Values estimated by a neural network for possibly hypothetical materials (not simulated directly).

compound	functional	result
hexagonal LiPd(10-10)/orthorhombic Ni3B(010) stack	ML-r2SCAN+rVV10	contact potential difference Φ(LiPd) − Φ(Ni3B) -0.23 eV
cubic ThGe(100)/hexagonal MoP(0001) stack, fit 3	ML-r2SCAN+rVV10	contact potential difference Φ(ThGe) − Φ(MoP) -0.41 eV
hexagonal TiB2(10-11)/rhombohedral Sb(0001) stack, fit 2	ML-r2SCAN+rVV10	contact potential difference Φ(TiB2) − Φ(Sb) 0.33 eV
cubic Ac(111)/hexagonal Ti(0001) stack	ML-r2SCAN+rVV10	contact potential difference Φ(Ac) − Φ(Ti) -1.59 eV